CrMo on a-ZrO₂ | ML-r2SCAN (remark: a learned potential made the glass) | rigid work of separation: 3.0 J m⁻²
TaSe₂/single-layer WSi₂N₄ | ML-r2SCAN+rVV10 with HSE06 band edges (remark: this method failed a lab check) | Schottky barrier Φ_n: 2.3 eV
a-Se₇₆Zn₂₄ | ML-r2SCAN with HSE06's shift (remark: a learned potential made the glass; this method failed a lab check) | predicted E_g (Tauc): 1.5 eV
amorphous Ge41Se36As23 | ML-r2SCAN+rVV10 (remark: a learned potential made the glass) | dens.: 4.8 g/cc
Y₃Mn₃V₆Fe₃B₂₀ [No. 160] | ML-r2SCAN | shear modulus μ: 190 GPa
Pr₇Y₂₈Tl₂B₂₈Pb(10-10) surface [No. 156] | ML-r2SCAN | γ_surf: 1.2 J m⁻²
Hf₃Zr₅V₂Rh₁₀ [No. 123] | ML-r2SCAN | formation energy from the elements: -0.8 eV atom⁻¹
CuMgCoO₃ [No. 14] | ML-r2SCAN+U (remark: without LO-TO splitting) | highest optical phonon frequency at Γ: 660 cm^-1
Hf₃Nb₄N₈(10-13) surface [No. 194] | ML-r2SCAN | γ_surf: 2.4 J m⁻²
β-(InₓGa₁₋ₓ)₂O₃ (x = 0.25)/β-(AlₓGa₁₋ₓ)₂O₃ (x = 0.125) heterojunction on β-Ga₂O₃(010) | an ML model of a dielectric-dependent hybrid with spin–orbit coupling (remark: this method failed a lab check) | VBM of β-In₀.₅Ga₁.₅O₃ relative to β-Al₀.₂₅Ga₁.₇₅O₃: 0.0 eV
Cs₂RbNaHf₂O₆ [No. 11], neutral Cs vacancy (V_{Cs}), Cs-rich regime | ML-r2SCAN | E_f: 3.9 eV
I4/mmm In(101) on P41212 MgAs4(101) | ML-r2SCAN+rVV10 with HSE06 band edges (remark: this method failed a lab check) | Schottky barrier Φ_n: 0.7 eV
Hf₃Cr₁₂Sb₃AsN₃ [No. 162] | ML-r2SCAN | K_0: 110 GPa
Y₅Sn₃/O-terminated diamond(100) interface | ML-r2SCAN with HSE06 band edges (remark: this method failed a lab check) | Schottky barrier Φ_n: 3.8 eV
BaAu₂SiS₄ [No. 20] | ML-r2SCAN+rVV10 | effective hole mass: 0.5 m_e
As₂P₆Se₃S₉(21-34) surface [No. 148], from the bulk band edges | ML-r2SCAN+rVV10 | VBM depth below vacuum: 6.1 eV